According to ML-r2SCAN+rVV10, C$_{22}$H$_{26}$Hg$_2$N$_8$O$_{18}$ in P-1 has a predicted gap slope with log volume of 1.0 eV.

According to ML-r2SCAN meta-GGA, BaGaPt$_2$ in Pmmn has a least unscreened plasma energy over polarisations of 1.5 eV.

At the ML-r2SCAN meta-GGA level, Al$_2$Ga$_2$Sc$_3$ in P2/m shows a reflectance (650 nm) of 54 %.

At the ML-r2SCAN meta-GGA level, Cu$_{15}$Gd$_3$O$_{15}$Y$_2$ in F222 shows a Poisson ratio of 0.40.

According to ML-r2SCAN meta-GGA, SrLa2AlN in P4/mmm has a permittivity at 633 nm (ε2) of 16.

At the ML-r2SCAN with HSE06 band edges level, interstitial Li in SrAl2O4 in P63 (in the growth that favours it most) (remark: further charges may be stable) shows a formation energy with Fermi level at valence band top (charge 0) of 1.9 eV.

At the ML-r2SCAN+rVV10 level, Ga$_8$Sb$_4$SiSnTe$_2$ in P-1 shows a widest phonon gap of 90 cm-1.

At the ML-r2SCAN meta-GGA level, Mn$_{15}$Ta$_4$Ti$_9$V$_2$ in P6$_3$/mmc shows a size of the spin polarisation at Fermi level of 2 %.

According to ML-DD-RSH-CAM, Pm on the Cd site in AgAlCd$_2$S$_4$ in I-42m (remark: further charges may be stable; 4f levels left out) has a transition level below conduction band (+1/0) of 0.1 eV.

At the ML-r2SCAN meta-GGA level, Ag$_5$Pd$_6$Sb in Pmmm shows an elastic constant (C12) of 104 GPa.

At the ML-r2SCAN meta-GGA level, HgZnIn4Se8 in F-43m shows a longitudinal sound speed of 3.8 km/s.

At the ML-r2SCAN meta-GGA level, Ni$_2$Sc$_3$Si$_4$ in P3m1 shows a permittivity at 633 nm (ε1) of 4.

According to ML-r2SCAN+rVV10, AcI$_3$ in P6$_3$/mmc has a formation energy with spin-orbit coupling of -1.8 eV/atom.

According to ML-r2SCAN+U shifted to the HSE06 gap, BaMgNd$_2$O$_5$ in P312 has a birefringence at 589 nm of 0.022.

At the ML-r2SCAN meta-GGA level, Al$_5$BaCuPd in Imm2 shows an interband ε2 (0.5 eV) of 38.

At the ML-r2SCAN+rVV10 level, SrCaZn4As4 in Pca21 (at 300 K) shows a median lifetime (heat carriers) of 9 ps.

According to ML-r2SCAN+U shifted to the HSE06 gap, CaCoMg$_{14}$O$_{16}$ in P4/mmm has an efficiency of an ideal solar cell 0.5 μm thick by direct absorption of 0 %.

According to ML-r2SCAN meta-GGA, O$_8$Sn$_3$Zn$_2$ in P6$_3$mc (300 K) has a lattice thermal conductivity in 100 nm grains of 5 W/(m K).

According to ML-r2SCAN meta-GGA, CuGa$_{11}$Ni in C2/m has a reflectance (450 nm) of 79 %.

At the ML-r2SCAN+rVV10 level, Y6Zn2S in P21/c shows a sunlight absorbed by an opaque piece of 47 %.

According to ML-r2SCAN meta-GGA, Re8Te7 in Fm-3m has a largest atomic moment of 0.23 μB.

At the ML-r2SCAN meta-GGA level, CFeMn$_3$ in P-42m shows a sunlight absorbed by an opaque piece of 46 %.

At the ML-r2SCAN meta-GGA level, Ca2AuAl3 in P63/mmc shows an interband ε2 (0.75 eV) of 48.

At the ML-r2SCAN meta-GGA level, SrCu10Hg2S11 in Amm2 shows a vibrational free energy (200 K) of 8 meV/atom.